Values estimated by a neural network for materials that may not exist.

GaAs0.75Sb0.25/In0.8125Al0.1875As on In0.5Al0.5As0.375P0.625(001) by ML-HSE06 + spin-orbit coupling (remark: this method failed a lab check) → E_c(In0.8125Al0.1875As) - E_c(GaAs0.75Sb0.25) -0.28 eV